Estimated by a model fitted to DFT

compound; method; remark; work of separation [J m⁻²]
Ni3N(0001)/KLuS2(0001) stack; ML-estimated r2SCAN+rVV10; this method failed a lab check: work of separation; 0.64
P6/mmm AlB2(0001) on I4/mmm TiAl3(112); ML-estimated r2SCAN+rVV10; -; 3.35